Estimated by a model fitted to DFT

formula	space group	case	method	remark	result
beta-Ga₂O₃	-	titanium–potassium defect pair (TiGa–KGa)	ML-HSE06	-	E_bind ((K_Ga-Ti_Ga)²⁺ formed from K_Ga⁺ + Ti_Ga⁺, positive = bound) 0.16 eV
monoclinic HfO₂	-	interstitial titanium diffusion, neutral	surrogate HSE06	-	migration barrier 2.54 eV
rutile GeO₂	P4₂/mnm, tetragonal	sodium–lithium defect pair (Naᵢ–Li_Ge)	ML-predicted HSE06	shallow levels aren't counted	(0/−) charge transition level above the VBM 0.99 eV
beta-Si3N4	P63/m	As on N's site next to S on N's site	ML-HSE06	-	E_bind ((As_N-S_N)²⁺ formed from As_N⁺ + S_N⁺, positive = bound) -0.25 eV
beta-SiC	-	zinc–tantalum defect pair (ZnC–TaSi)	ML-estimated HSE06	-	E_bind ((Ta_Si-Zn_C)⁰ formed from Ta_Si⁺ + Zn_C⁻, positive = bound) 1.26 eV
BN	F-43m, cubic	nickel–oxygen defect pair (Niᵢ–O_N)	ML-predicted HSE06	-	E_bind ((O_N-Niᵢ)⁻ formed from O_N⁻ + Niᵢ⁰, positive = bound) 2.8 eV
c-In₂O₃	-	hydrogen–lithium defect pair (Hᵢ–Li_In)	ML-estimated HSE06	shallow levels aren't counted	(0/−) charge transition level above the VBM 0.86 eV
ordered Hf₀.₅Zr₀.₅O₂	Pc, monoclinic	tantalum–strontium defect pair (TaZr–SrHf), an ordered alloy	estimated HSE06	shallow levels aren't counted	(−/2−) charge transition level above the VBM 5.02 eV
2H-WSe₂	P6₃/mmc, hexagonal	titanium–tin defect pair (TiW–SnW)	ML-HSE06	shallow levels aren't counted	(2−/3−) charge transition level below the CBM 0.2 eV
zinc-blende GaSb	-	interstitial yttrium diffusion, +3 charge state	ML-predicted r2SCAN	-	migration barrier 1.36 eV
zircon-type HfSiO₄	-	V_O-mediated As_O diffusion, -1 charge state	ML-predicted r2SCAN	-	migration barrier 4.02 eV
zinc-blende GaAs	F-43m	Be on Ga's site next to interstitial Cl	surrogate HSE06	-	E_bind ((Be_Ga-Clᵢ)⁰ formed from Be_Ga⁻ + Clᵢ⁺, positive = bound) 0.82 eV
diamond (C)	-	palladium–arsenic defect pair (PdC–AsC)	ML-estimated HSE06	-	E_bind ((As_C-Pd_C)⁺ formed from As_C⁺ + Pd_C⁰, positive = bound) 0.07 eV
alpha-quartz SiO₂	-	lithium–potassium defect pair (Liᵢ–K_Si)	surrogate HSE06	-	E_bind ((K_Si-Liᵢ)⁻ formed from K_Si²⁻ + Liᵢ⁺, positive = bound) 3.13 eV
θ-Al₂O₃	-	interstitial sulfur diffusion, +2 charge state	ML-predicted r2SCAN	-	migration barrier 0.71 eV
monoclinic ZrO₂	-	V_Zr-mediated Al_Zr diffusion, -5 charge state	estimated r2SCAN	-	migration barrier 2.57 eV
C54 TiSi₂	-	V_Si-mediated Al_Si diffusion	ML-estimated r2SCAN	-	migration barrier 1.13 eV
zinc-blende GaP	F-43m, cubic	vacancy–potassium defect pair (VGa–KGa)	ML-predicted HSE06	shallow levels aren't counted	(4−/5−) charge transition level above the VBM 2.24 eV
orthorhombic Si₂N₂O	-	interstitial fluorine diffusion, +1 charge state	ML-estimated r2SCAN	-	migration barrier 1.26 eV
TiO2	I41/amd	As migration by the interstitial mechanism, anatase, charge +3	surrogate r2SCAN	-	migration barrier 1.39 eV
ordered zinc-blende Si₀.₅Ge₀.₅	-	interstitial manganese diffusion, +2 charge state	estimated r2SCAN	-	migration barrier 0.74 eV
2H-WS₂	-	interstitial vanadium atom paired with selenium substituting for sulfur	ML-estimated HSE06	shallow levels aren't counted	(2+/+) charge transition level above the VBM 0.65 eV
Si	Fd-3m	Nb migration by the vacancy mechanism, diamond-cubic, on Si's site, paired with a vacancy of Si, charge +1	surrogate r2SCAN	-	migration barrier 1.91 eV
cubic Y₂O₃	-	germanium–carbon defect pair (GeY–CO)	estimated HSE06	shallow levels aren't counted	(−/3−) charge transition level above the VBM 4.66 eV